Crystal; Functional; Remark; Electron barrier from the first layer into the second [eV]
InxGa1−xAs (x = 0.75)/InxGa1−xP (x = 0.75) heterojunction, strained to InP (001); ML-HSE06 + spin-orbit coupling; this method failed a lab check; 0.48